Within ML-r2SCAN and r2SCAN+rVV10, orthorhombic Sr₄OI₆ in Pmmn, #59 is found to have a highest polar longitudinal optical phonon frequency of 380 1/cm.